## InK₇Cs₃As₂P₃ [C2/c, #15]
ML-r²SCAN results
bulk modulus: 16 GPa

## La3As2O7Br [P42/mnm], (210) surface
ML-r²SCAN results
ionization potential: 5.3 eV